## Ba3 N4 Pu1 (space group Fmm2, No. 42)
ML-r2SCAN shifted to the HSE06 gap results
predicted absorption onset relative to the band gap: 0.117 eV